Properties predicted by machine learning for real and hypothetical materials:

GaP (P63mc, No. 186), point defect Se_P, in the growth limit that most favours this defect by ML-r2SCAN with HSE06 band edges (remark: further charges may be stable) -> formation energy for E_F in the middle of the band gap 0.46 eV
Sr3Ba3Sb2N2 (P63/mmc, No. 194), point defect Y_Ba by ML-r2SCAN+rVV10 with HSE06 band edges (remark: further charges may be stable) -> charge-state transition level (+/0) referenced to the VBM 1.35 eV
BaSiN2 (Pna21, No. 33), neutral point defect V_N, at the N-rich extreme by ML-r2SCAN meta-GGA -> ΔE_f 4.55 eV
P4/mmm PdHg(101) on Pa-3 SrN2O6(110) by ML-r2SCAN+rVV10 with HSE06 band edges (remark: this method failed a lab check) -> Φ_Bn 1.11 eV
Bi2Y2Te3Se2S2 (P-1, No. 2), temperature: 300 by ML-r2SCAN meta-GGA -> isotopically pure average lattice thermal conductivity at 300 K (r2SCAN, BTE) 1.17 W/m-K
ScNa2F5 (Cmcm, No. 63), neutral point defect V_Sc, at the Sc-rich extreme by ML-r2SCAN meta-GGA -> ΔE_f 16.49 eV
Ni10B31C59 glass by ML-r2SCAN meta-GGA (remark: a learned potential made the glass) -> formation energy 0.26 eV/atom
InPdLa (P-62m, No. 189) by ML-PBEsol+SOC -> ρ(300 K) 79 uOhm cm
Zr63C15H22 glass (1.970 g/cc) by ML-r2SCAN+rVV10 (remark: a learned potential made the glass) -> Young's modulus 96 GPa
BeMn electrode on a-Al2O3 by ML-r2SCAN meta-GGA (remark: a learned potential made the glass; this method failed a lab check) -> effective gate work function φ_m,eff 3.83 eV
PaO2Br (C2, No. 5) by ML-r2SCAN meta-GGA -> m_e* 21.5 m0
LaCsTeS (R3m, No. 160), point defect V_S by ML-HSE06 hybrid DFT (remark: further charges may be stable) -> charge-state transition level (+/0) referenced to the VBM 2.20 eV
In (Fm-3m), dilute Sc solute by ML-r2SCAN meta-GGA -> enthalpy of dissolution of the solute from its elemental form -0.88 eV
Ni3Si(111)/Sb2Te3(0001) interface by ML-r2SCAN+rVV10 (remark: this method failed a lab check) -> interface separation energy 1.23 J/m2
KPtPS4 (I4/mcm) by ML-r2SCAN+rVV10 -> predicted VBM–CBM gap 1.83 eV
stack with a mixed oxide of beryllium (75%) and samarium (25%) between amorphous SiO2 and amorphous HfO2 by ML-r2SCAN meta-GGA (remark: a learned potential made the glass; this method failed a lab check; the HfO2 is largely crystalline) -> shift in threshold voltage -0.114 V